Estimates, from a fitted model

ML-estimated total thermal conductivity [W/m·K]
Ga₂AgPSe₆ = 0.74
Al₅Ho₃O₁₂ = 9
LiY₀.₆₆Lu₀.₃₄F₄ = 4.3
InY₆S₄ = 6.5
Ga₂CdGeSe₆ = 1.1
Bi₂CaSm₂ = 1.4
AgScCs₂GeTe₅ = 0.41
SbNiCo = 23